# Estimates from a network trained on simulations for materials that may not exist

compound	symmetry	method	remark	result
sodium iodide (100) (Fm-3m) on tellurium dioxide (110) (P41212)	-	ML-r2SCAN+rVV10	this method failed a lab check	work of separation 0.31 J/m2
(001)-oriented SrAu3Ga surface	Pnma	an ML model of the study of adsorption in HSE06+D4 (starting from r2SCAN's structures)	-	HSE06+D4 adsorption energy of hydrogen -0.21 eV
Ti2PtGa	Pmc21	ML-r²SCAN	-	B0 155 GPa
Li2CoO6	P42/mnm	ML-HSE	-	predicted VBM–CBM gap 1.51 eV
AlAs/Hg0.4375Cd0.0625Mg0.5S0.8125Se0.125Te0.0625 on InAs(001)	-	ML-HSE06 + SOC	this method failed a lab check	conduction band offset (second layer relative to the first layer) -0.63 eV
gallium nitride/InxAl1−xN (x = 0.0625) interface, strained to GaN (10−10)	-	ML-HSE06 + SOC	this method failed a lab check	conduction band offset (second layer relative to the first layer) 0.81 eV
Si2AsPO7	Fd-3m	ML-r2SCAN+U	-	B0 118 GPa
(131)-oriented PrCuSb2 surface	Cmmm	an ML model of the study of adsorption in HSE06 (starting from r2SCAN's structures)	-	hybrid-DFT (HSE06) adsorption energy for *O -0.15 eV